Estimates for ideal, clean interfaces

ML-predicted r²SCAN+rVV10 run on Ama2 Sr2SnS4(100) on Ama2 Sr2GeSe4(100) finished: ideal work of separation (W_sep) = 1.13 J/m^2
ML-predicted r²SCAN+rVV10 run on body-centered cubic molybdenum(100) with a tetragonal CuMnAs(100) overlayer finished: ideal work of separation (W_sep) = 3.6 J/m^2
ML-predicted r²SCAN+rVV10 run on cubic cesium hexachlorostannate (110) with a cubic germanium telluride (110) overlayer finished: ideal work of separation (W_sep) = 0.18 J/m^2
ML-predicted r²SCAN+rVV10 run on B2 HoHg(110) with a cubic LaRu2(100) overlayer finished: ideal work of separation (W_sep) = 2.86 J/m^2
ML-predicted r²SCAN+rVV10 run on face-centered cubic rhodium(100) with a hexagonal LiPd(10-11) overlayer finished: ideal work of separation (W_sep) = 3.57 J/m^2
ML-predicted r²SCAN+rVV10 run on I4/mcm Zr2Ni(101) on P63/mmc Mg(10-10) finished: ideal work of separation (W_sep) = 2.2 J/m^2
ML-predicted r²SCAN+rVV10 run on Pm-3n V3Ge(100) on P4/mmm PdHg(101) finished: ideal work of separation (W_sep) = 2.6 J/m^2
ML-predicted r²SCAN+rVV10 run on rhombohedral RbTmS2(0001) with a rhombohedral TlErS2(0001) overlayer finished: ideal work of separation (W_sep) = 0.8 J/m^2
ML-predicted r²SCAN+rVV10 run on orthorhombic silver thiophosphate (100) with a trigonal lithium hexafluorozirconate (10-10) overlayer finished: ideal work of separation (W_sep) = 0.29 J/m^2
ML-predicted r²SCAN+rVV10 run on A15 Nb3Au(100) with a fcc copper(111) overlayer finished: ideal work of separation (W_sep) = 3.61 J/m^2
ML-predicted r²SCAN+rVV10 run on half-Heusler LiAlSi(110) with a monoclinic Cu6Sn5(100) overlayer (remark: this method failed a lab check: work of separation) finished: ideal work of separation (W_sep) = 1.42 J/m^2
ML-predicted r²SCAN+rVV10 run on orthorhombic BaPd(010) with an orthorhombic FeAl3Si2(110) overlayer finished: ideal work of separation (W_sep) = 1.77 J/m^2
ML-predicted r²SCAN+rVV10 run on hexagonal cadmium sulfide (0001)B with a hexagonal yttrium fluorosulfide (0001) overlayer finished: ideal work of separation (W_sep) = 0.94 J/m^2
ML-predicted r²SCAN+rVV10 run on silica(101) (P41212) with an orthorhombic niobium monoboride (001) overlayer (remark: this method failed a lab check: work of separation) finished: ideal work of separation (W_sep) = 2.53 J/m^2
ML-predicted r²SCAN+rVV10 run on palladium(001)/rutile-type magnesium fluoride (101) stack (remark: this method failed a lab check: a work of adhesion's change between two substrates) finished: separation work = 0.61 J/m^2
ML-predicted r²SCAN+rVV10 run on Pm-3m RuAl(100) on R-3m SrSn2As2(0001) finished: ideal work of separation (W_sep) = 3.45 J/m^2
ML-predicted r²SCAN+rVV10 run on cubic ScPdSb(110) with a cubic cadmium fluoride (110) overlayer finished: ideal work of separation (W_sep) = 1.73 J/m^2
ML-predicted r²SCAN+rVV10 run on trigonal ThCu2P2(0001) with a hexagonal magnesium diboride (10-11) overlayer (remark: this method failed a lab check: work of separation) finished: ideal work of separation (W_sep) = 1.48 J/m^2
ML-predicted r²SCAN+rVV10 run on cobalt aluminide (110)/V-ended 211 MAX-type vanadium aluminum carbide (0001) stack (remark: this method has passed no lab check, and failed one on pairs that react) finished: separation work = 4.88 J/m^2
ML-predicted r²SCAN+rVV10 run on P4/mmm FePt(001) on P-3m1 Pr2O2S(01-11) (remark: this method failed a lab check: work of separation) finished: ideal work of separation (W_sep) = 1.89 J/m^2
ML-predicted r²SCAN+rVV10 run on body-centered cubic tungsten(111) with a hexagonal molybdenum monocarbide (10-11) overlayer finished: ideal work of separation (W_sep) = 5.64 J/m^2
ML-predicted r²SCAN+rVV10 run on CaCu5-type ThIr5(11-21) with a hexagonal magnesium(10-10) overlayer finished: ideal work of separation (W_sep) = 3.38 J/m^2
ML-predicted r²SCAN+rVV10 run on CaF2-type nickel disilicide (110) with an orthorhombic V3B4(001) overlayer finished: ideal work of separation (W_sep) = 3.87 J/m^2
ML-predicted r²SCAN+rVV10 run on tetragonal pentamolybdenum trisilicide (101) with a B2 LiTl(111) overlayer finished: ideal work of separation (W_sep) = 2.06 J/m^2